{"formula": "H8C5S2N2O5", "sg": "Cc, #9", "xc": "ML-r2SCAN+rVV10", "bulk modulus [GPa]": 18.5}
{"formula": "Ca2 Ir2 O7", "sg": "Fd-3m, #227", "xc": "ML-hybrid DFT (HSE06)", "predicted E_g [eV]": 0.00}